Machine-learning estimates for known or invented materials (not calculations):

crystal & theory & shortest distance across [Å] \\
\hline
trigonal La2O3(0001)/YSi(010), coincidence cell 4 & ML-r2SCAN+rVV10 & 2.2 \\
Zr5Te6(11-20)/CaTe(100) & ML-r2SCAN+rVV10 & 3.0 \\
A15 W(110)/MgO(100) & ML-r2SCAN+rVV10 & 2.1 \\
CoGe(100)/K2SiF6(111) & ML-r2SCAN+rVV10 & 2.9 \\
ZrB2(10-11)/ZnTe(110) & ML-r2SCAN+rVV10 & 2.1 \\
MgO2H2(0001)/Mg3NF3(100) & ML-r2SCAN+rVV10 & 1.7 \\
BaHCl(001)/PtSn2(110) & ML-r2SCAN+rVV10 & 3.0 \\
Pnnm CuSe2(010) on P4/nmm NdOBr(001), fit 2 & ML-r2SCAN+rVV10 & 3.5 \\
LaOF(100)/Cu(100), coincidence cell 3 & ML-r2SCAN+rVV10 & 2.1 \\
I4/mmm Ba3In2O6(001) on I-42m Ag2ZnSnS4(001) & ML-r2SCAN+rVV10 & 2.2 \\
I4/mmm Ba2ZrO4(001) on Fm-3m NaF(100) & ML-r2SCAN+rVV10 & 2.4 \\
AlF3(10-14)/CuRhO2(10-11) & ML-r2SCAN+rVV10 & 1.9 \\